Formula	Theory	Remark	Result
glassy As15Si28Te57	ML-DFT-HSE06	a learned potential made the glass	estimated band gap (tail states excluded) 1.7 eV
amorphous Si41Rh37Y22 oxynitride with 23% N	ML-DFT-HSE06	a learned potential made the glass	estimated Eg (with band tails) 3.5 eV
glassy As50Ge11Se39	ML-r²SCAN+D3	a learned potential made the glass	estimated band gap (tail states excluded) 1.5 eV
glassy Si0.67La0.33OxNy (N/(N+O) = 0.25)	ML-DFT-HSE06	a learned potential made the glass	estimated Eg (with band tails) 4.5 eV